These calculated values have been blurred a little, so none is exact

{"formula": "hexagonal La2O3", "case": "hydrogen atom at an interstitial site beside a hydrogen atom at an interstitial site", "xc": "approximate HSE06", "ε(+2/0) − E_V [eV]": 3.19}
{"formula": "4H-SiC", "case": "Cl_C-O_i pair", "xc": "approximate HSE06", "binding energy (positive if they attract) (Fermi level at the conduction band's bottom) [eV]": 1.48}
{"formula": "β-Si3N4", "case": "nearest-neighbor pair of a Mg atom occupying a Si site and C in place of one N atom", "xc": "approximate HSE06", "remark": "C_N–Mg_Si can rearrange into a lower defect", "binding energy of the complex formed via C_N(0) + Mg_Si(-2) → C_N–Mg_Si(-2) [eV]": -0.51}
{"formula": "tetragonal SrTiO3", "sg": "I4/mcm", "case": "Na at a Sr site next to substitutional Na on the Sr sublattice", "xc": "approximate HSE06", "remark": "sensitive to the host's soft mode; the perfect host can distort, which the reference lacks", "binding energy (positive if they attract) (Na_Sr(-1) + Na_Sr(-1) → Na_Sr–Na_Sr(-2)) [eV]": 0.1}
{"formula": "rock-salt MgO", "case": "P(i) in the +3 charge state", "xc": "approximate r2SCAN", "activation energy for migration (in all three dimensions) [eV]": 1.95}
{"formula": "zinc-blende InP", "case": "vacancy left by a missing In atom immediately neighbouring the Se_P substitutional defect", "xc": "approximate HSE06", "remark": "Se_P–v_In(+1) can rearrange into a lower defect; Se_P–v_In can rearrange into a lower defect", "ε(+1/0) above the valence band maximum [eV]": 0.24}
{"formula": "Y3Al5O12", "case": "interstitial Au atoms, q = +1, garnet", "xc": "approximate HSE06", "kinetic barrier to long-range diffusion (in all three dimensions) [eV]": 0.86}
{"formula": "cubic diamond (C)", "case": "nearest-neighbor pair of a carbon vacancy and aluminum substituting for carbon", "xc": "approximate HSE06", "remark": "Al_C–v_C(-3) may not be converged", "fixed-charge binding energy (q = -3) [eV]": 7.11}
{"formula": "rhombohedral LaAlO3", "case": "N on O's site next to a vacancy of O", "xc": "approximate HSE06", "remark": "N_O–v_O(+6) may not be converged", "fixed-charge binding energy for N_O(+4) + v_O(+2) → N_O–v_O(+6) [eV]": -0.26}
{"formula": "alpha-Al2O3", "sg": "R-3c", "case": "nearest-neighbour pair of Cl on the O sublattice and the Zr_Al substitutional defect", "xc": "approximate HSE06", "remark": "Cl_O–Zr_Al(-1) has rearranged away from the named sites; the host may rearrange around Cl_O–Zr_Al(-1); Cl_O–Zr_Al(-2) has rearranged away from the named sites; the host may rearrange around Cl_O–Zr_Al(-2)", "-1/-2 level relative to the VBM [eV]": 8.17}
{"formula": "silicon", "case": "Ge in place of one Si atom paired with an extra, interstitial Fe atom", "xc": "approximate HSE06", "binding energy (positive if they attract) (between neutral defects) [eV]": -0.05}
{"formula": "cubic Sc2O3", "sg": "Ia-3", "case": "substitutional F on the O site immediately neighbouring N substituting for O", "xc": "approximate HSE06", "energy gain upon F_O(+1) + N_O(0) → F_O–N_O(+1) [eV]": -0.19}
{"formula": "α-quartz GeO2", "case": "nearest-neighbour configuration of Y substituting for Ge and Hf substituting for Ge", "xc": "approximate HSE06", "remark": "Hf_Ge–Y_Ge(0) is lower with its parts further apart; Y_Ge can rearrange into a lower defect", "neutral binding energy [eV]": 0.24}
{"formula": "monoclinic HfO2", "case": "Ba on Hf's site next to In on Hf's site", "xc": "approximate HSE06", "remark": "the host may rearrange around Ba_Hf–In_Hf(0); the host may rearrange around Ba_Hf(0)", "neutral complex dissociation energy [eV]": 0.94}
{"formula": "α-quartz SiO2", "case": "Al on Si's site next to N on O's site", "xc": "approximate HSE06", "ε(-1/-2) above the valence band maximum [eV]": 6}
{"formula": "bixbyite In2O3", "case": "C on O's site next to W on In's site", "xc": "approximate HSE06", "remark": "a level of C_O–W_In may be missing", "binding energy (Fermi level at the conduction band's bottom) [eV]": 2.64}
{"formula": "bixbyite Y2O3", "case": "first-neighbour pair formed by a single F atom replacing O and F at a site normally held by O", "xc": "approximate HSE06", "reaction energy gain for F_O(-1) + F_O(0) → F_O–F_O(-1) [eV]": 0.42}
{"formula": "InGaZnO4", "sg": "P2/m", "case": "Sn_In-V_In pair, an ordered alloy", "xc": "approximate HSE06", "remark": "Sn_In–v_In(+2) can rearrange into a lower defect; the host may rearrange around Sn_In–v_In(+2); a lower state of Sn_In–v_In(+2) may be missing; the host may rearrange around Sn_In–v_In(+1)", "(+2/+1) level measured from the valence band maximum [eV]": 0.18}
{"formula": "monoclinic ZrO2", "sg": "P21/c", "case": "Mg_Zr-V_O pair", "xc": "approximate HSE06", "charge-conserving binding energy for Mg_Zr(-2) + v_O(+1) → Mg_Zr–v_O(-1) [eV]": 1.01}
{"formula": "zinc-blende GaP", "case": "Cd on Ga's site next to a vacancy of Ga", "xc": "approximate HSE06", "remark": "Cd_Ga–v_Ga can rearrange into a lower defect; v_Ga can rearrange into a lower defect", "binding energy (positive if they attract) (Cd_Ga(-1) + v_Ga(-3) → Cd_Ga–v_Ga(-4)) [eV]": -0.7}
{"formula": "α-Ge", "case": "Bi on the Ge sublattice immediately neighbouring Bi substituting for Ge", "xc": "approximate HSE06", "ε(+2/0) measured down from the conduction band edge [eV]": 0.15}
{"formula": "ZnS", "case": "Li_i in charge state +1, zinc-blende", "xc": "approximate r2SCAN", "kinetic barrier to long-range diffusion (in all three dimensions) [eV]": 0.53}
{"formula": "hafnon, HfSiO4", "case": "P on Si's site next to Si on Hf's site", "xc": "approximate HSE06", "0/-1 charge-state transition energy above the VBM [eV]": 5.1}
{"formula": "alpha-GaN", "case": "Fe on Ga's site next to In on Ga's site", "xc": "approximate HSE06", "energy released by the reaction Fe_Ga(0) + In_Ga(0) + h⁺ → Fe_Ga–In_Ga(+1) [eV]": 0.02}